Compound & Symmetry & Method & Lowest volume plasmon energy E$_p$ [eV] \\
\hline
InNb$_{14}$Ta & No. 123 & ML-r2SCAN & 16 \\
ReRu3Si4 & Im-3m & ML-r2SCAN & 21 \\
Y$_3$CNO & No. 164 & ML-r2SCAN & 12 \\
Y$_3$Se$_4$ & No. 160 & ML-r2SCAN+rVV10 & 10 \\
Ca2In8Ga & P4/mmm & ML-r2SCAN & 11 \\
CuScGe & No. 186 & ML-r2SCAN & 16 \\
BiPdSb & No. 31 & ML-r2SCAN & 15 \\
Tc$_6$Cr$_9$P$_8$ & No. 58 & ML-r2SCAN & 22 \\
Sc3TiGa12 & P4/mmm & ML-r2SCAN & 15 \\
Zn$_2$NbY$_3$ & No. 26 & ML-r2SCAN & 13 \\
Zn$_2$Ag$_4$Y & No. 139 & ML-r2SCAN & 10 \\
CW2Mn & Immm & ML-r2SCAN & 21 \\
RhCuPtMg$_3$Ba$_3$ & No. 174 & ML-r2SCAN & 8 \\
PdIn$_{12}$Mg$_4$BaBr$_3$ & No. 38 & ML-r2SCAN & 11 \\
IrCa$_2$O$_4$ & No. 189 & ML-r2SCAN & 1 \\
LaIn5Pd2 & Immm & ML-r2SCAN & 12 \\
Cr$_2$GaTe$_4$ & No. 227 & ML-r2SCAN & 17 \\
NiIr3Zn4 & Pmmm & ML-r2SCAN & 19 \\
CaIrGaGe & C2/m & ML-r2SCAN & 15 \\
Y2Au4Zn3Ga & P-4m2 & ML-r2SCAN & 12 \\
La2Ni6P & R-3m & ML-r2SCAN & 13 \\
Sn$_2$Tl$_2$CoNbTi$_2$ & No. 115 & ML-r2SCAN & 14 \\
Zn$_5$In$_4$Sr$_2$ & No. 10 & ML-r2SCAN & 11 \\
Al$_6$TiMg & No. 38 & ML-r2SCAN & 16 \\